# Machine-learning estimates for real and hypothetical materials

We ran ML-r2SCAN on Sc3Rh [Immm, #71] and found that its plasmonic quality factor −ε1/ε2 at 633 nm is 0.14.